# Approximate values from a learned model for materials that may not exist (not first-principles results)

[ML-r²SCAN+rVV10] Ti(0001) bonded to LiGaO2(100) (β-NaFeO2 structure) (remark: this method failed a lab check): work of separation = 3.63 J m-2
[an ML model of the study of a defect (r²SCAN+rVV10, against HSE06's band edges, with one trapped carrier's self-interaction removed)] LiZn3InS5 in #1, P atom occupying a S lattice site (remark: further charges may be stable): defect formation enthalpy at mid-gap E_F under the growth conditions most favourable to the defect = 1.02 eV
[ML-r2SCAN] Rh in #225, Sn as a dilute alloying solute: heat of solution with respect to the pure elemental solute = -0.70 eV
[ML-r2SCAN] Cs3IrF7 in #127: estimated E_g = 0.53 eV